Within ML-HSE06+SOC, MgS0.4375Se0.3125Te0.25/InAs on Zn0.875Cd0.125Se(001) (remark: this method failed a lab check) is found to have a conduction band offset Ec(InAs) − Ec(MgS0.4375Se0.3125Te0.25) of -1.20 eV.
the InxGa1−xAs (x = 0.4375)/InxAl1−xAs (x = 0.3125) heterojunction on a (001) AlAs substrate was studied in ML-HSE06+SOC (remark: this method failed a lab check), where its conduction band offset Ec(In0.3125Al0.6875As) − Ec(In0.4375Ga0.5625As) equals 0.60 eV.
the In0.5625Al0.4375As0.3125Sb0.6875/InAs heterojunction on a (110) GaSb substrate was studied in ML-HSE06+SOC (remark: this method failed a lab check), where its conduction band offset Ec(InAs) − Ec(In0.5625Al0.4375As0.3125Sb0.6875) equals -0.99 eV.
the Si1−xGex (x = 0.5)/Si1−xGex (x = 0.8125) heterojunction on a (110) Si substrate was studied in ML-HSE06+SOC (remark: this method failed a lab check), where its conduction band offset Ec(Si0.1875Ge0.8125) − Ec(Si0.5Ge0.5) equals 0.02 eV.
Within ML-HSE06+SOC, the In0.5625Al0.1875Ga0.25As/AlxGa1−xSb (x = 0.875) heterojunction on a (001) InP substrate (remark: this method failed a lab check) is found to have a conduction band offset Ec(Al0.875Ga0.125Sb) − Ec(In0.5625Al0.1875Ga0.25As) of 0.72 eV.
Within ML-HSE06+SOC, the Si1−xGex (x = 0.6875)/In0.1875Al0.3125Ga0.5P heterojunction on a (001) Ge substrate (remark: this method failed a lab check) is found to have a conduction band offset Ec(In0.1875Al0.3125Ga0.5P) − Ec(Si0.3125Ge0.6875) of 0.10 eV.
the GaAs1−xSbx (x = 0.3125)/InxAl1−xAs (x = 0.75) heterojunction on a (001) InP substrate was studied in ML-HSE06+SOC (remark: this method failed a lab check), where its conduction band offset Ec(In0.75Al0.25As) − Ec(GaAs0.6875Sb0.3125) equals -0.13 eV.
the GaAs/Zn0.5625Mg0.4375S0.625Te0.375 heterojunction on a (110) ZnSe substrate was studied in ML-HSE06+SOC (remark: this method failed a lab check), where its conduction band offset Ec(Zn0.5625Mg0.4375S0.625Te0.375) − Ec(GaAs) equals 0.37 eV.
Within ML-HSE06+SOC, GaAs/In0.0625Ga0.9375As0.75P0.25 on InP(110) (remark: this method failed a lab check) is found to have a conduction band offset Ec(In0.0625Ga0.9375As0.75P0.25) − Ec(GaAs) of 0.04 eV.
Within ML-HSE06+SOC, the GaAs1−xPx (x = 0.875)/AlSb heterojunction on a (001) GaAs substrate (remark: this method failed a lab check) is found to have a conduction band offset Ec(AlSb) − Ec(GaAs0.125P0.875) of -0.13 eV.
Within ML-HSE06+SOC, Hg0.1875Cd0.8125S/AlAs0.8125P0.1875 on AlP(001) (remark: this method failed a lab check) is found to have a conduction band offset Ec(AlAs0.8125P0.1875) − Ec(Hg0.1875Cd0.8125S) of 0.79 eV.
Si/Si0.5625Ge0.34375Sn0.09375 on Si0.5Ge0.5(001) was studied in ML-HSE06+SOC (remark: this method failed a lab check), where its conduction band offset Ec(Si0.5625Ge0.34375Sn0.09375) − Ec(Si) equals 0.41 eV.
In0.1875Ga0.8125P/Ge on Al0.375Ga0.625P(001) was studied in ML-HSE06+SOC (remark: this method failed a lab check), where its conduction band offset Ec(Ge) − Ec(In0.1875Ga0.8125P) equals -0.25 eV.
the AlxGa1−xSb (x = 0.0625)/Al0.625Ga0.375As0.4375P0.5625 heterojunction on a (110) ZnTe substrate was studied in ML-HSE06+SOC (remark: this method failed a lab check), where its conduction band offset Ec(Al0.625Ga0.375As0.4375P0.5625) − Ec(Al0.0625Ga0.9375Sb) equals -0.52 eV.
the GaAs1−xPx (x = 0.8125)/Al0.375Ga0.625As0.75Sb0.25 heterojunction on a (001) In0.1875Ga0.8125P substrate was studied in ML-HSE06+SOC (remark: this method failed a lab check), where its conduction band offset Ec(Al0.375Ga0.625As0.75Sb0.25) − Ec(GaAs0.1875P0.8125) equals -0.12 eV.
Within ML-HSE06+SOC, the In0.25Al0.75As0.875Sb0.125/In0.875Ga0.125As0.6875P0.3125 heterojunction on a (001) InP substrate (remark: this method failed a lab check) is found to have a conduction band offset Ec(In0.875Ga0.125As0.6875P0.3125) − Ec(In0.25Al0.75As0.875Sb0.125) of -0.85 eV.